In place of calculations or measurements, all entries below give a machine-learned model's estimate of what the named method would yield. Some random noise has been added.

Evaluating the relaxed film-substrate work of separation for the Cu(111)/TiO2(110) (rutile structure) junction incorporating N at a dose of 9.1e14 cm^-2 (remark: this method failed a lab check: a work of adhesion's change between two substrates) with ML-r2SCAN+rVV10 gives 0.4 J/m².
[ML-r2SCAN+rVV10] The relaxed separation work for the Li(110)/N-ended Ta2N(-12-11) (ε-Fe2N structure) interface after the addition of O at a dose of 7.8e14 cm^-2 (remark: this method has passed no lab check, and failed one on pairs that react) is 2.1 J/m².
Within the ML-r2SCAN approximation, the relaxed work of adhesion for the In(101)/CeO2(111) (fluorite structure) interface after the addition of 9.0 atoms/nm² of F (remark: not checked against measurements) takes the value about 1.51 J/m².
Property: relaxed separation work; system: a film of Sc(0001) on B-ended aluminium diboride-type ZrB2(0001) with Zr at a coverage of 0.57 ML at the interface (remark: not checked against measurements); ML-r2SCAN value: 4.61 J/m².
The ML-r2SCAN data give the relaxed work of adhesion for the interface between CuAu(101) and TaSi2(11-21) (C40 structure) containing S at 11.3 atoms per nm² (remark: not checked against measurements) as 0.3 J/m2.
The table lists the ML-r2SCAN separation energy per unit area (after relaxation, impurity kept on the side that minimizes the energy) for Pb(111) on Hf-ended aluminium diboride-type HfB2(0001) with B at 1 monolayer coverage trapped beneath the film (remark: not checked against measurements) as 2.3 J/m2.
[ML-r2SCAN+rVV10] The relaxed work of separation (impurity left on the energetically preferred surface) for a film of Al(001) on Ga2O3(010) (β-gallia structure) with a sheet density of 1.3e15 C atoms per cm² at the interface (remark: this method failed a lab check: a work of adhesion's change between two substrates) is 2.0 J/m2.
Within ML-r2SCAN+rVV10, the impurity-modified work of separation for Mg(0001) bonded to W-ended tungsten carbide-type WC(0001) with an amount of F equivalent to 0.57 ML in between (remark: this method has passed no lab check, and failed one on pairs that react) comes to 2.30 J/m².
